## melt-quenched amorphous Ga9As28Se63 (at.%)
ML-r²SCAN results
remark: a learned potential made the glass
static k value: 11.9

## melt-quenched amorphous ZrO2–Bi2O3 (82.4 mol% ZrO2, 17.6 mol% Bi2O3)
ML-r²SCAN results
remark: a learned potential made the glass
static k value: 25.5

## melt-quenched amorphous SiO2–La2O3–B2O3–WO3 (65.5 mol% SiO2, 10.1 mol% La2O3, 8.9 mol% B2O3, 15.5 mol% WO3)
ML-r²SCAN results
remark: a learned potential made the glass
static k value: 7.06

## melt-quenched amorphous TeO2–TiO2–Bi2O3–SiO2 (59 mol% TeO2, 19.7 mol% TiO2, 9.3 mol% Bi2O3, 12 mol% SiO2)
ML-r²SCAN results
remark: a learned potential made the glass
static k value: 20.9

## amorphous Hf90Sr10 oxynitride with 41% N
ML-r²SCAN results
remark: a learned potential made the glass
static k value: 22.2

## amorphous Sn47Zr41Te12 oxide
ML-r²SCAN results
remark: a learned potential made the glass
static k value: 17.3

## amorphous Hf67Sc22La11 oxynitride with 22% N
ML-r²SCAN results
remark: a learned potential made the glass
static k value: 22.4

## melt-quenched amorphous TeO2–SiO2–Ga2O3 (78.5 mol% TeO2, 16.8 mol% SiO2, 4.7 mol% Ga2O3)
ML-r²SCAN results
remark: a learned potential made the glass
static k value: 16.7

## melt-quenched amorphous Si0.51Sr0.49O0.99N0.35
ML-r²SCAN results
remark: a learned potential made the glass
static k value: 10.6

## melt-quenched amorphous Ta2O5–P2O5 (56 mol% Ta2O5, 44 mol% P2O5)
ML-r²SCAN results
remark: a learned potential made the glass
static k value: 11.7

## melt-quenched amorphous In42Hf6Se52 (at.%)
ML-r²SCAN results
remark: a learned potential made the glass
static k value: 21.4

## melt-quenched amorphous MgO–SiO2–TiO2 (59 mol% MgO, 23 mol% SiO2, 18 mol% TiO2)
ML-r²SCAN results
remark: a learned potential made the glass
static k value: 10.8

## melt-quenched amorphous In2O3-SnO2 (molar ratio 48.1:51.9)
ML-r²SCAN results
remark: a learned potential made the glass
static k value: 15.8

## melt-quenched amorphous Ge29Te5Se22S44 (at.%)
ML-r²SCAN results
remark: a learned potential made the glass
static k value: 7.02

## melt-quenched amorphous Ge20Si11Sb22Se47 (at.%)
ML-r²SCAN results
remark: a learned potential made the glass
static k value: 16.9

## amorphous Hf55Ta36Ge9 oxide
ML-r²SCAN results
remark: a learned potential made the glass
static k value: 17.4